Neural-network predictions for materials that may not exist

1. Ba3Ca3Co2Mo2O15 (R-3m): ML-r2SCAN+U paramagnetic Curie temperature θp -119 K
2. Zr24Ti6TlCo2 (Fm-3m): ML-DFT (r2SCAN) paramagnetic Curie temperature θp 49 K